| Formula | Space group | System | Theory | Remark | Result |
|---|---|---|---|---|---|
| BaNi3S4 | P-1 | - | ML-DFT-r2SCAN | - | formation energy -0.92 eV per atom |
| amorphous Si17.4Al15.8Y6.3O45.3N15.1 | - | - | ML-DFT-HSE06 | a learned potential made the glass | estimated gap with tail states 4.52 eV |
| Mg2IrMoO6 | P1 | - | ML-r2SCAN+U | - | mean electron effective mass 3.3 electron masses |
| HfGa2Sn2 | Immm, no. 71 | - | ML-DFT-r2SCAN | - | estimated band gap 0.00 eV |
| ZrC(100)/MoO3(100) contact | - | - | ML-r2SCAN+rVV10 with HSE06 band edges | this method failed a lab check | electron barrier 0.31 eV |
| boron trioxide (B2O3) | C2, no. 5 | (201) facet, from the bulk band edges | ML-DFT-r2SCAN | - | ionization potential 8.96 eV |
| a-Si0.8Sc0.2O1.38N0.35/InAlAs2 gate stack | - | - | ML-r2SCAN with hybrid band edges | a learned potential made the glass; this method failed a lab check | electron barrier 2.73 eV |
| Mn4Co5S3O26 | P21, no. 4 | - | ML-r2SCAN+U | - | shear modulus 67 GPa |
| In0.3125Ga0.6875As0.6875P0.3125/AlAs0.5P0.5 on GaAs(001) | - | - | ML-HSE06 + spin-orbit coupling | this method failed a lab check | hole barrier from the first layer into the second 0.69 eV |
| RuO2(101)/SiC2N4(111) contact | - | - | ML-r2SCAN+rVV10 with HSE06 band edges | this method failed a lab check | electron barrier 3.61 eV |
| InP(110)/MgSiN2(010) heterointerface | - | - | ML-r2SCAN+rVV10 with HSE06 band edges | - | valence offset (film less substrate) 1.55 eV |
| Ag4SiO4(101)/SrMoO4(001) heterointerface | - | - | ML-r2SCAN+rVV10 with HSE06 band edges | - | valence offset (film less substrate) 2.20 eV |
| Pm-3m SrMg(110) on R-3m Bi2Se3(0001) | - | - | ML-r2SCAN+rVV10 with HSE06 band edges | this method failed a lab check | electron barrier -0.70 eV |
| FrCsS | P4/nmm | interstitial B, in the growth that favours it most | ML-r2SCAN with HSE06 band edges | further charges may be stable | formation energy with Fermi level in mid gap 2.12 eV |
| Ti2Co2SnSe | P-4m2, no. 115 | neutral Se vacancy defect, in the selenium-rich limit | ML-r2SCAN+rVV10 | - | formation energy 5.03 eV |
| CuZn(110)–PbWO4(101) interface | - | - | ML-r2SCAN+rVV10 with HSE06 band edges | - | electron barrier 1.96 eV |